Estimated by a model fitted to DFT

Q: What does ML-r²SCAN+rVV10 give for P6/mmm AlB2(10-12) on P4/mmm TaRu(101)?
A: The ideal work of separation (W_sep) is 4 J/m^2.

Task: estimate the ML-r²SCAN+rVV10 result for a PbFCl-type LaSF(001)/rhombohedral CuInO2(11-20) junction.
Answer: ideal work of separation (W_sep) 0.9 J/m^2

Q: What does ML-r²SCAN+rVV10 give for an orthorhombic Zr3AlN(001)/hexagonal LaGa2(0001) junction?
A: The ideal work of separation (W_sep) is 2.7 J/m^2.

Task: estimate the ML-r²SCAN+rVV10 result for a tetragonal TiAl3(112)/cubic pyrochlore Ca2Ta2O7(100) junction (remark: this method failed a lab check: work of separation).
Answer: ideal work of separation (W_sep) 1.1 J/m^2

Q: What does ML-r²SCAN+rVV10 give for an orthorhombic HfSi(001)/cubic RhSi(111) junction?
A: The ideal work of separation (W_sep) is 3.5 J/m^2.

Task: estimate the ML-r²SCAN+rVV10 result for a Mn5Si3-type Y5Si3(10-10)/cubic TmAu(110) junction.
Answer: ideal work of separation (W_sep) 2.4 J/m^2

Task: estimate the ML-r²SCAN+rVV10 result for a CsCl-type TbMg(100)/cubic YSe(100) junction.
Answer: ideal work of separation (W_sep) 1.4 J/m^2

Q: What does ML-r²SCAN+rVV10 give for a tetragonal KAlF4(001)/anti-Ruddlesden-Popper Na4OI2(001) junction?
A: The ideal work of separation (W_sep) is 0.1 J/m^2.

Task: estimate the ML-r²SCAN+rVV10 result for a trigonal Tm2O2S(0001)/rhombohedral Bi2Te2Se(0001) junction.
Answer: ideal work of separation (W_sep) 0.3 J/m^2

Q: What does ML-r²SCAN+rVV10 give for a tetragonal FeGa3(101)/tetragonal CsN3(112) junction?
A: The ideal work of separation (W_sep) is 0.8 J/m^2.

Task: estimate the ML-r²SCAN+rVV10 result for rhenium diboride-type ReB2(11−20) with a Be(0001) overlayer (remark: this method has passed no lab check, and failed one on pairs that react).
Answer: separation work 4.3 J/m^2

Q: What does ML-r²SCAN+rVV10 give for Fd-3m YPt2(100) on Im-3m Ir3Ge7(100)?
A: The ideal work of separation (W_sep) is 2.6 J/m^2.

Q: What does ML-r²SCAN+rVV10 give for a trigonal Ta2C(10-10)/trigonal Tm2O2S(0001) junction (remark: this method failed a lab check: work of separation)?
A: The ideal work of separation (W_sep) is 2.7 J/m^2.

Q: What does ML-r²SCAN+rVV10 give for Cmcm ZrSi(010) on Fd-3m C(100) (remark: this method failed a lab check: work of separation)?
A: The ideal work of separation (W_sep) is 4.9 J/m^2.

Q: What does ML-r²SCAN+rVV10 give for a hexagonal Re(10-10)/cubic LaRh2(100) junction?
A: The ideal work of separation (W_sep) is 3.8 J/m^2.

Task: estimate the ML-r²SCAN+rVV10 result for a tetragonal CoPt(001)/orthorhombic ZnGeN2(010) junction (remark: this method failed a lab check: work of separation).
Answer: ideal work of separation (W_sep) 3 J/m^2

Q: What does ML-r²SCAN+rVV10 give for Pm-3m ScAl3(111) on Pm-3m ScRh3(111)?
A: The ideal work of separation (W_sep) is 4.5 J/m^2.

Q: What does ML-r²SCAN+rVV10 give for Pm-3m YMg(100) on I41/a CaWO4(001) (remark: this method failed a lab check: work of separation)?
A: The ideal work of separation (W_sep) is 3 J/m^2.

Q: What does ML-r²SCAN+rVV10 give for Pm-3m TbHg(111) on P4/nmm SmSF(001) (remark: this method failed a lab check: work of separation)?
A: The ideal work of separation (W_sep) is 2.1 J/m^2.

Q: What does ML-r²SCAN+rVV10 give for Pm-3m HfRu(100) on Im-3m Li(110)?
A: The ideal work of separation (W_sep) is 2.6 J/m^2.

Q: What does ML-r²SCAN+rVV10 give for a hexagonal Ru(0001)/cubic CaSe(100) junction (remark: this method failed a lab check: work of separation)?
A: The ideal work of separation (W_sep) is 1.3 J/m^2.

Q: What does ML-r²SCAN+rVV10 give for R-3m RbHoO2(10-14) on I41/a CaZnF4(001)?
A: The ideal work of separation (W_sep) is 0.8 J/m^2.

Task: estimate the ML-r²SCAN+rVV10 result for P63mc MoN(11-20) on P-3m1 Ba5Ta4O15(0001) (remark: this method failed a lab check: work of separation).
Answer: ideal work of separation (W_sep) 1.6 J/m^2

Task: estimate the ML-r²SCAN+rVV10 result for a face-centered cubic Al(110)/tetragonal Cu2CdGeSe4(001) junction (remark: this method failed a lab check: work of separation).
Answer: ideal work of separation (W_sep) 1 J/m^2

Task: estimate the ML-r²SCAN+rVV10 result for a face-centered cubic Pb(110)/pyroxene-type BiGaO3(100) junction (remark: this method failed a lab check: work of separation).
Answer: ideal work of separation (W_sep) 0.7 J/m^2

Q: What does ML-r²SCAN+rVV10 give for I4/mcm Mo2B(001) on P21/c Pd7Se2(001)?
A: The ideal work of separation (W_sep) is 4.2 J/m^2.

Q: What does ML-r²SCAN+rVV10 give for a fcc Cu(100)/hexagonal Tc(10-11) junction?
A: The ideal work of separation (W_sep) is 4.2 J/m^2.

Q: What does ML-r²SCAN+rVV10 give for a cubic ScPdSb(110)/hexagonal LiO(10-12) junction?
A: The ideal work of separation (W_sep) is 3.6 J/m^2.

Q: What does ML-r²SCAN+rVV10 give for P4/mmm MnAl(001) on Fm-3m Co2MnAl(100)?
A: The ideal work of separation (W_sep) is 5.4 J/m^2.

Task: estimate the ML-r²SCAN+rVV10 result for a hexagonal Pt2B(0001)/cubic Xe(110) junction (remark: this method failed a lab check: work of separation).
Answer: ideal work of separation (W_sep) 0.3 J/m^2

Q: What does ML-r²SCAN+rVV10 give for a 3C-Ag(110)/rhombohedral TlBiTe2(0001) junction (remark: this method failed a lab check: work of separation)?
A: The ideal work of separation (W_sep) is 0.8 J/m^2.

Q: What does ML-r²SCAN+rVV10 give for Na(110) on CoSi(001) (FeSi structure) (remark: this method has passed no lab check, and failed one on pairs that react)?
A: The separation work is 1.4 J/m^2.